ML-r2SCAN with HSE06's shift predicts that amorphous Al2O3-Y2O3-B2O3 (41 mol% Y2O3 and 7 mol% B2O3, balance Al2O3) (remark: a learned potential made the glass; this method failed a lab check) has an estimated Tauc-plot optical bandgap of 5.80 eV.
ML-HSE06 predicts that amorphous Sb39Te39Ga22 (remark: a learned potential made the glass) has an estimated bandgap energy with band tails omitted of 1.35 eV.
ML-r²SCAN gives SrP8N14 (Cmme, no. 67) a shear modulus G of 95 GPa.
ML-r2SCAN+rVV10 predicts that amorphous TiO2-Ta2O5-HfO2 (molar ratio 67.9:23.5:8.6) (remark: a learned potential made the glass) has a modulus of elasticity of 108 GPa.
ML-r²SCAN predicts that RbSc(SeO3)2 (Pnma) has an estimated E_gap of 4.50 eV.
ML-RPBE gives the (121) Cd2Ag8Pd2Au13 surface (P4/m, no. 83) a hydrogen adsorption energy calculated with the RPBE functional of 0.01 eV.
ML-r²SCAN predicts that the neutral Sm vacancy in Sm2O2(CO3) (C2/c, no. 15) (Sm-rich) has a formation energy of 13.89 eV.
ML-r²SCAN gives Zr2Rh/AlGaN2 (10-10) an energy per unit interface area of -0.70 J m-2.
ML-r2SCAN+rVV10 with HSE06 band edges predicts that cobalt(II,III) oxide (100) (Fd-3m) with a niobium arsenide (001) (I41md) overlayer (remark: this method failed a lab check) has an n-type SBH of 1.44 eV.
ML-r²SCAN predicts that Yb2Hf6GeRu4 (R3, no. 146) has a plasma energy of 1.73 eV.
ML-r²SCAN predicts that C14H12O8Zn2 (I41/a, no. 88) has an isotopically pure average lattice thermal conductivity at 300 K (r2SCAN, BTE) of 1.34 W/m·K.
ML-r2SCAN+rVV10 predicts that Ti3C2Cl2/1L tungsten disulfide has an unrelaxed work of separation W_sep of 0.29 J m-2.